Learned estimates of DFT results for real and hypothetical materials (not first-principles results):

We ran ML-r²SCAN with HSE06 band edges on Ga-site Mg in Ga$_{2}$Sr$_{3}$P$_{4}$ (space group No. 15) (remark: further charges may be stable) and found that its (0/-) CTL above the VBM is 0.0 eV.
When Ag vacancy in Ag2HgSnS4 (space group Pc) is calculated with ML-DFT-HSE06 (remark: further charges may be stable), the (0/-) CTL above the VBM is 0.1 eV.
We ran ML-r²SCAN+rVV10 with HSE06 band edges on a Hg vacancy defect in Cd$_{3}$HgS$_{4}$ (space group No. 31) (remark: further charges may be stable) and found that its (0/-) CTL above the VBM is 0.8 eV.
We ran ML-r²SCAN+rVV10 with HSE06 band edges on K on Ga's site in KGaTe2 (space group I-42d) (remark: further charges may be stable) and found that its (0/-) CTL above the VBM is 0.6 eV.
We ran ML-r²SCAN+rVV10 with HSE06 band edges on an Y vacancy defect in YHSe (space group No. 187) (remark: further charges may be stable) and found that its (0/-) CTL above the VBM is 0.6 eV.
When P vacancy in Ba3Al2P4 (space group C2/c) is calculated with ML-DFT-HSE06 (remark: further charges may be stable), the (0/-) CTL above the VBM is 1.7 eV.
We ran ML-r²SCAN with HSE06 band edges on an O vacancy defect in C$_{11}$H$_{12}$N$_{2}$O$_{2}$ (space group No. 4) (remark: further charges may be stable) and found that its (0/-) CTL above the VBM is 3.6 eV.
When In-site Fe in In$_{2}$O$_{3}$ (space group No. 167) is calculated with ML-DFT-HSE06 (remark: further charges may be stable), the (0/-) CTL above the VBM is 2.8 eV.
We ran ML-r²SCAN+rVV10 with HSE06 band edges on Rb on Hg's site in Rb2HgSe2 (space group Pbam) (remark: further charges may be stable) and found that its (0/-) CTL above the VBM is 1.3 eV.
When Ta vacancy in Ta2VN5 (space group C2/m) is calculated with ML-r²SCAN+rVV10 with HSE06 band edges (remark: further charges may be stable), the (0/-) CTL above the VBM is 1.3 eV.
We ran ML-r²SCAN+rVV10 with HSE06 band edges on an Y vacancy defect in YAcTe$_{3}$ (space group No. 63) (remark: further charges may be stable) and found that its (0/-) CTL above the VBM is 0.1 eV.
When H at an interstitial site in Sr$_{2}$TeF$_{2}$ (space group No. 139) is calculated with ML-r²SCAN with HSE06 band edges (remark: further charges may be stable), the (0/-) CTL above the VBM is 1.4 eV.
We ran ML-r²SCAN with HSE06 band edges on Cr on Ti's site in CaTiTeO6 (space group P312) (remark: further charges may be stable) and found that its (0/-) CTL above the VBM is 2.7 eV.
When Ba-site K in fresnoite (TiBa$_{2}$Si$_{2}$O$_{8}$) is calculated with ML-r²SCAN with HSE06 band edges (remark: further charges may be stable), the (0/-) CTL above the VBM is 1.5 eV.
When Pd on La's site in La12Cu5AlSi3S28 (space group P1) is calculated with ML-DFT-HSE06 (remark: further charges may be stable), the (0/-) CTL above the VBM is 0.4 eV.
We ran ML-DD-RSH-CAM on Li on Sr's site in SrNd2Te4 (space group P2221) (remark: further charges may be stable; 4f levels left out) and found that its (0/-) CTL above the VBM is 0.0 eV.
We ran ML-r²SCAN with HSE06 band edges on N on Se's site in Al7Te3As3Se3 (space group Pc) (remark: further charges may be stable) and found that its (0/-) CTL above the VBM is 0.3 eV.
When Mg-site Cu in MgBaTe$_{2}$ (space group No. 62) is calculated with ML-r²SCAN+rVV10 with HSE06 band edges (remark: further charges may be stable), the (0/-) CTL above the VBM is 0.5 eV.
When O-site N in Zn$_{2}$OS (space group No. 122) is calculated with ML-DFT-HSE06 (remark: further charges may be stable), the (0/-) CTL above the VBM is 0.9 eV.
When Te on Cl's site in CuAlCl4 (space group P-42c) is calculated with ML-r²SCAN with HSE06 band edges (remark: further charges may be stable), the (0/-) CTL above the VBM is 2.3 eV.
We ran ML-r²SCAN with HSE06 band edges on interstitial F in NaSbF6 (space group R-3) (remark: further charges may be stable) and found that its (0/-) CTL above the VBM is 3.7 eV.
We ran ML-DFT-HSE06 on Ho-site vanadium in CdHoCsTe$_{3}$ (space group No. 63) (remark: further charges may be stable; 4f levels left out) and found that its (0/-) CTL above the VBM is 0.8 eV.
When Ga-site Er in Ga$_{2}$GeS (space group No. 122) is calculated with ML-DFT-HSE06 (remark: further charges may be stable; 4f levels left out), the (0/-) CTL above the VBM is 1.6 eV.
We ran ML-r²SCAN with HSE06 band edges on Ga on In's site in InSnTaO6 (space group P312) (remark: further charges may be stable) and found that its (0/-) CTL above the VBM is 4.4 eV.
When a vanadium vacancy defect in VAlO$_{4}$ (space group No. 12) is calculated with ML-DFT-HSE06 (remark: further charges may be stable), the (0/-) CTL above the VBM is 2.0 eV.
When Te-site Hf in PrLiTe$_{2}$ (space group No. 227) is calculated with ML-r²SCAN+rVV10 with HSE06 band edges (remark: further charges may be stable; 4f levels left out), the (0/-) CTL above the VBM is 1.3 eV.
When O-site N in MgBaTe$_{2}$O$_{7}$ (space group No. 40) is calculated with ML-DFT-HSE06 (remark: further charges may be stable), the (0/-) CTL above the VBM is 2.1 eV.
We ran ML-r²SCAN with HSE06 band edges on O-site C in SrSc$_{2}$Se$_{4}$O$_{12}$ (space group No. 2) (remark: further charges may be stable) and found that its (0/-) CTL above the VBM is 3.4 eV.
We ran ML-r²SCAN with HSE06 band edges on Hf-site N in ZrHf$_{3}$O$_{8}$ (space group No. 1) (remark: further charges may be stable) and found that its (0/-) CTL above the VBM is 2.2 eV.
When Cr on Y's site in Y2O2S (space group P-3m1) is calculated with ML-r²SCAN with HSE06 band edges (remark: further charges may be stable), the (0/-) CTL above the VBM is 2.1 eV.
We ran ML-r²SCAN with HSE06 band edges on F on O's site in ZnP2O6 (space group C2/c) (remark: further charges may be stable) and found that its (0/-) CTL above the VBM is 5.0 eV.
We ran ML-r²SCAN with HSE06 band edges on Cd-site Cr in BeCdMg$_{2}$S$_{4}$ (space group No. 121) (remark: further charges may be stable) and found that its (0/-) CTL above the VBM is 3.2 eV.